# ML estimates for possibly hypothetical materials

| Compound | Space group | Case | Method | Defect formation energy [eV] |
|---|---|---|---|---|
| CuGaSe₂ (CGSe) | I4̄2d | neutral Cu vacancy defect (Vac_Cu), Cu-rich | ML-r2SCAN+rVV10 | 0.12 |
| BeCo₂ | I4/mcm | neutral Co vacancy defect (Vac_Co), Co-rich | ML-r²SCAN | 1.84 |
| Be₃Zn₂MgTe₆ | C2 | neutral Be vacancy defect (Vac_Be), Be-rich | ML-r2SCAN+rVV10 | 2.42 |
| PdKRbSe₂ | Imm2 | neutral Se vacancy defect (Vac_Se), Se-rich | ML-r2SCAN+rVV10 | 2.65 |
| RuTi₃C₄ | Immm | neutral C vacancy defect (Vac_C), C-rich | ML-r²SCAN | 0.09 |
| VPdAs | Pnma | neutral V vacancy, V-rich | ML-r²SCAN | 1.00 |
| FeScTaO5 | P21/c | neutral Fe vacancy, Fe-rich | ML-r2SCAN+U | 2.06 |
| Zr₄Sc₃S₇ | P6̄ | neutral S vacancy defect (Vac_S), S-rich | ML-r²SCAN | 4.28 |
| Ba₁₁Sr₂PPd₂ | P4̄ | neutral Sr vacancy defect (Vac_Sr), Sr-rich | ML-r²SCAN | 0.91 |
| InLuBa₂Te₅ | Cmc2₁ | neutral Te vacancy defect (Vac_Te), Te-rich | ML-r2SCAN+rVV10 | 1.89 |
| TaTlO₂F₂ | P2₁/c | neutral Tl vacancy defect (Vac_Tl), Tl-rich | ML-r²SCAN | 3.15 |
| Bi3TiTaO9 | P21 | neutral O vacancy, O-rich | ML-r²SCAN | 3.99 |
| Li3AgS2 | Ibam | neutral S vacancy, S-rich | ML-r2SCAN+rVV10 | 3.37 |
| Ca19In9N9 | C2/m | neutral N vacancy, N-rich | ML-r²SCAN | 1.82 |
| WSr₂TeO₈ | Pnc2 | neutral O vacancy defect (Vac_O), O-rich | ML-r²SCAN | 1.90 |
| Cr₄CuGdS₈ | P2/c | neutral S vacancy defect (Vac_S), S-rich | ML-HSE06+D3 | 2.81 |
| Na2ZnPt3 | R-3m | neutral Zn vacancy, Zn-rich | ML-r²SCAN | 1.72 |
| Ba3Mg5Al2Si4Pd12 | P-3 | neutral Ba vacancy, Ba-rich | ML-r²SCAN | 2.92 |
| YBiSe | P4/nmm | neutral Bi vacancy, Bi-rich | ML-r²SCAN | 0.25 |
| ScC₃Bi₄ | R3̄m | neutral Sc vacancy defect (Vac_Sc), Sc-rich | ML-r²SCAN | 4.36 |
| WSn2 | I4/mmm | neutral Sn vacancy, Sn-rich | ML-r²SCAN | 1.43 |
| Sr₄Ir₅Mg | C2/m | neutral Sr vacancy defect (Vac_Sr), Sr-rich | ML-r²SCAN | 2.37 |
| Ti₂ZrC₃ | Immm | neutral C vacancy defect (Vac_C), C-rich | ML-r²SCAN | 0.48 |
| ordered Rb₄Cu₃Sb₀.₅As₀.₅ | Pm3̄m | neutral As vacancy defect (Vac_As), As-rich | ML-r²SCAN | 3.20 |